Surrogate-model predictions

| compound | functional | remark | work of separation [J/m²] |
|---|---|---|---|
| R32 Ni3S2(10-11) on P63/mmc WSe2(0001) | surrogate r²SCAN+rVV10 | this method failed a lab check: work of separation | 0.45 |
| K2HgO2(001) on TaON(111) | surrogate r²SCAN+rVV10 | - | 0.41 |